Estimates from a network trained on simulations for known or invented materials (not calculations).

Crystal & Space group & Functional & Cohesive energy of the solid [eV atom⁻¹] \\
\hline
Sc5Be2Ta3Os10 & P4/mmm & ML-r²SCAN & 7.14 \\
CuSbSe & Pnma, no. 62 & ML-r²SCAN & 3.16 \\
InSi2S3 & Immm, no. 71 & ML-r²SCAN+rVV10 & 3.96 \\
K2Te(O2)4 & P21/c, no. 14 & ML-r²SCAN+rVV10 & 3.23 \\
MoW3C4 & P213, no. 198 & ML-r²SCAN & 7.45 \\
FeTaW6S16 & Amm2 & ML-r²SCAN+rVV10 & 5.52 \\
Ti3Ir4Pt8 & Fm-3m, no. 225 & ML-r²SCAN & 6.51 \\
Ca3MgCdTeS4 & F-43m, no. 216 & ML-r²SCAN+rVV10 & 4.21 \\
Pt2Ta3 & Pnma & ML-r²SCAN & 7.64 \\
Zr2WO7 & Pc, no. 7 & ML-r²SCAN+rVV10 & 7.24 \\
MoCo4V & F-43m, no. 216 & ML-r²SCAN & 4.83 \\
AgTlThS3 & Cmcm, no. 63 & ML-r²SCAN+rVV10 & 4.83 \\
Sc2In3Sb2Se2S & Pmmn & ML-r²SCAN+rVV10 & 4.02 \\
Fr2IF3 & Immm, no. 71 & ML-r²SCAN & 3.18 \\
Gd10Hf3V2 & C2/m, no. 12 & ML-r²SCAN & 4.50 \\
Ca3Ir2Cu & Cmmm, no. 65 & ML-r²SCAN & 4.29 \\
Y3RhIn3Sn2 & Pmmm, no. 47 & ML-r²SCAN & 4.22 \\
Sb12F30As2O14 & P1, no. 1 & ML-r²SCAN+rVV10 & 3.95 \\
KLaTeSe & R3m, no. 160 & ML-r²SCAN+rVV10 & 4.49 \\
Sc2Mn2Si & Cmmm, no. 65 & ML-r²SCAN & 4.22 \\
CoCu3As2 & C2/m, no. 12 & ML-r²SCAN+rVV10 & 3.93 \\
MnInRu6 & R3m, no. 160 & ML-r²SCAN & 5.31 \\
Ca5P3O12Cl & P63/m & ML-r²SCAN & 5.84 \\
Na2Ca2Yb3Sb8 & Aea2, no. 41 & ML-r²SCAN+rVV10 & 3.28 \\